# Predictions of a model fitted to DFT for real and hypothetical materials (not first-principles results)

We ran ML-r2SCAN with HSE06 band edges on Sc5Pb3 on InAlAs2(001) (remark: this method failed a lab check) and found that its electron barrier is 0.3 eV.

We ran ML-r2SCAN with HSE06 band edges on Cu3Se2 on diamond(001) (remark: this method failed a lab check) and found that its electron barrier is 4.1 eV.

When the IrGe/AlGaN2(10-10) interface is calculated with ML-r2SCAN with HSE06 band edges (remark: this method failed a lab check), the electron barrier is 2.0 eV.

When the Pd5B2/InP(100) interface is calculated with ML-r2SCAN with HSE06 band edges (remark: this method failed a lab check), the electron barrier is 0.4 eV.

When the LaPd5/4H-SiC(0001) interface is calculated with ML-r2SCAN with HSE06 band edges (remark: this method failed a lab check), the electron barrier is 1.4 eV.

We ran ML-r2SCAN with HSE06 band edges on PtSi on F-terminated diamond(110) (remark: this method failed a lab check) and found that its electron barrier is 1.0 eV.

When Mg5Ga2 on O-terminated diamond(001) is calculated with ML-r2SCAN with HSE06 band edges (remark: this method failed a lab check), the electron barrier is 3.7 eV.

We ran ML-r2SCAN with HSE06 band edges on the TaB/AlSb(001) interface (remark: this method failed a lab check) and found that its electron barrier is 1.0 eV.

We ran ML-r2SCAN with HSE06 band edges on the ScGa2/In2AsP(001) interface (remark: this method failed a lab check) and found that its electron barrier is -0.2 eV.

When the Hf2Ga3/Cd2SeTe(001) interface is calculated with ML-r2SCAN with HSE06 band edges (remark: this method failed a lab check), the electron barrier is 0.0 eV.

When the Ni/Si(100) interface, with Be segregated at the interface is calculated with ML-r2SCAN with HSE06 band edges (remark: this method failed a lab check), the electron barrier is 0.6 eV.

We ran ML-r2SCAN with HSE06 band edges on the V2AlC/GaP(100) interface (remark: this method failed a lab check) and found that its electron barrier is 1.0 eV.

When the PdSn3/GaAs(110) interface is calculated with ML-r2SCAN with HSE06 band edges (remark: this method failed a lab check), the electron barrier is 0.8 eV.

When the ScB2/InP(100) interface is calculated with ML-r2SCAN with HSE06 band edges (remark: this method failed a lab check), the electron barrier is 0.2 eV.

When NbPd3 on GaAs(001) is calculated with ML-r2SCAN with HSE06 band edges (remark: this method failed a lab check), the electron barrier is 0.6 eV.

When HfMo2 on InP(001) is calculated with ML-r2SCAN with HSE06 band edges (remark: this method failed a lab check), the electron barrier is 0.3 eV.